# Estimates from a network trained on simulations for materials that may not exist (not calculations)

When Sr(111) on ZrN(001) (rock salt structure) is calculated with ML-r²SCAN+rVV10 (remark: this method failed a lab check), the work of adhesion (at most twice the metal's surface energy) is 0.85 J/m².